Estimates, from a fitted model

Each compound, then its ML-estimated thermal conductivity [W/(cm K)]
Sr3BaRuO6 | 0.0186
CuMnO3 | 0.0483
FeP3 | 0.177
Nb2CoSe6 | 0.0394
RbZn2Br5 | 0.0060
Ca3In0.95Ga0.05Sb3 | 0.0126
SmLiP2 | 0.089
Sr5Ga6O14 | 0.0361
Cd2Ge | 0.121
K3InAs2 | 0.0127
Ca4Tb3GdO10 | 0.0154
Al2CuS4 | 0.0237
Ta2PtS7 | 0.107
NdAuO3 [Pbcm] | 0.0326
AuCoAs [F-43m, cubic] | 0.097
K9BiTe6 | 0.0065
Ag8SiSe6 | 0.00247
BaZrP | 0.052
RbTiSi | 0.0378
TiVAs | 0.094
In2Ag3Bi3Te9 | 0.00483
ClInK6Se4 | 0.0088
AlAgSO [P4/nmm] | 0.0140
MnSbS3 | 0.0147